Estimates, from a fitted model

Columns: ML-estimated longitudinal acoustic velocity [km/s]; ML-estimated thermal conductivity [W/(m K)]; ML-estimated bulk modulus [GPa]; ML-estimated elastic modulus [gigapascals]; ML-estimated formation enthalpy [eV atom⁻¹]
iridium triiodide (C2/m), 2.40 2.0 22.5 33 -0.22
Cu$_{0.91}$Ag$_{0.09}$InTe$_2$, 3.50 2.9 41.5 50 -0.32
Ba$_{0.92}$Ni$_4$Sb$_{6.21}$Sn$_{5.79}$, 4.33 17 86 110 -0.33
Zr0.81Se1.8S0.2, 3.63 2.8 43.3 59 -1.45
SrZnSb, 3.90 2.0 43.5 66 -0.72
Zn$_{0.74}$Fe$_{0.18}$Co$_{0.04}$Mn$_{0.04}$Cr$_{1.99}$O$_4$, 7.4 6.7 201 200 -2.24